Estimated by a model fitted to DFT

compound  method  remark  result
Pm-3m Po(100) on top of I4/mmm MoSi2(001)  ML-predicted r2SCAN+rVV10  -  work of separation (WoS) 1.73 J/m2
Pcca BiGaO3(001) on top of R-3m B6O(01-12)  ML-predicted r2SCAN+rVV10  -  work of separation (WoS) 2.44 J/m2
C2/m CuAl(10-1) on top of Fd-3m ZnGa2O4(111)  ML-predicted r2SCAN+rVV10  this method failed a lab check: work of separation  work of separation (WoS) 3.02 J/m2
Ag(001) on NaF(001)  ML-predicted r2SCAN+rVV10  this method failed a lab check: a work of adhesion's change between two substrates  interfacial cleavage energy 0.35 J/m2
Pm-3n V3Ge(111) on top of R-3c InF3(01-12)  ML-predicted r2SCAN+rVV10  this method failed a lab check: work of separation  work of separation (WoS) 2.08 J/m2
P4_2/mnm MoO2(001) on top of Pnma MoGe2(100)  ML-predicted r2SCAN+rVV10  -  work of separation (WoS) 1.45 J/m2
Cu3Au(111) on VB(111)  ML-predicted r2SCAN+rVV10  this method has passed no lab check, and failed one on pairs that react  interfacial cleavage energy 3.27 J/m2
Pm-3m MgPd(111) on R-3c Ni3C(01-12)  ML-predicted r2SCAN+rVV10  -  work of separation (WoS) 3.14 J/m2
Fm-3m KCl(100) on top of F-43m CdTe(100)  ML-predicted r2SCAN+rVV10  -  work of separation (WoS) 0.32 J/m2
Rh(001) on VSi-terminated V3Si(001)  ML-predicted r2SCAN+rVV10  this method has passed no lab check, and failed one on pairs that react  interfacial cleavage energy 5.82 J/m2
Fm-3m Ir(110) on top of Pm-3m PdCu3(110)  ML-predicted r2SCAN+rVV10  -  work of separation (WoS) 5.38 J/m2
Im-3m Ta(100) on top of I4/mmm VNi3(001)  ML-predicted r2SCAN+rVV10  -  work of separation (WoS) 4.77 J/m2
P63/mcm Hf5Ge3(10-11) on P63/mcm Zr5Al3C(10-11)  ML-predicted r2SCAN+rVV10  -  work of separation (WoS) 4.05 J/m2
P42/mnm TiO2(100) on P213 RuSi(100)  ML-predicted r2SCAN+rVV10  -  work of separation (WoS) 0.87 J/m2
Fm-3m AgCl(110) on top of P-3m1 SrMg2As2(0001)  ML-predicted r2SCAN+rVV10  -  work of separation (WoS) 1.24 J/m2
P6_3/mmc LaSeF(0001) on top of I4_1/amd ThSiO4(100)  ML-predicted r2SCAN+rVV10  -  work of separation (WoS) 1.03 J/m2
Fm-3m ZrO2(110) on top of Cmcm InI(010)  ML-predicted r2SCAN+rVV10  -  work of separation (WoS) 0.66 J/m2
Im-3m Na(111) on top of Pnnm Pd2B(101)  ML-predicted r2SCAN+rVV10  -  work of separation (WoS) 1.82 J/m2
Fd-3m LaRu2(110) on Ia-3 Dy2O3(110)  ML-predicted r2SCAN+rVV10  this method failed a lab check: work of separation  work of separation (WoS) 2.07 J/m2
Fm-3m Rh(111) on top of C2/m Ni3Sn4(100)  ML-predicted r2SCAN+rVV10  -  work of separation (WoS) 3.46 J/m2
Pd(001) on polar orthorhombic hafnia-structured HfO2(110)  ML-predicted r2SCAN+rVV10  this method failed a lab check: a work of adhesion's change between two substrates  interfacial cleavage energy 1.62 J/m2
Fm-3m Cu(100) on top of I-42m Cu2CdSiTe4(001)  ML-predicted r2SCAN+rVV10  this method failed a lab check: work of separation  work of separation (WoS) 1.28 J/m2
P4/mmm CoPt(001) on top of Cmce LaOS(110)  ML-predicted r2SCAN+rVV10  this method failed a lab check: work of separation  work of separation (WoS) 1.62 J/m2
I41/amd BaCu2O2(001) on Fm-3m KCl(100)  ML-predicted r2SCAN+rVV10  -  work of separation (WoS) 0.39 J/m2
I4/mmm Ba2SnO4(001) on top of F-43m InSb(100)  ML-predicted r2SCAN+rVV10  -  work of separation (WoS) 0.55 J/m2
Fm-3m Cu(100) on top of P-4m2 Ga2AsP(001) [zincblende (100)]  ML-predicted r2SCAN+rVV10  this method failed a lab check: work of separation  work of separation (WoS) 1.95 J/m2
Pm-3n V3Sb(100) on top of Pmmn TaNi3(010)  ML-predicted r2SCAN+rVV10  -  work of separation (WoS) 4.5 J/m2
Pnma MoGe2(001) on I4/mmm VNi3(101)  ML-predicted r2SCAN+rVV10  -  work of separation (WoS) 4.49 J/m2
Fd-3m SrPd2(111) on top of R-3m PdCoO2(01-15)  ML-predicted r2SCAN+rVV10  -  work of separation (WoS) 2.17 J/m2
Fddd TiSi2(111) on top of Pnnm CuSe2(010)  ML-predicted r2SCAN+rVV10  -  work of separation (WoS) 1.73 J/m2
Ag(001) on AlF3(01−12)  ML-predicted r2SCAN+rVV10  this method failed a lab check: a work of adhesion's change between two substrates  interfacial cleavage energy 0.33 J/m2
Ag(001) on CoSi(110)  ML-predicted r2SCAN+rVV10  this method has passed no lab check, and failed one on pairs that react  interfacial cleavage energy 2.14 J/m2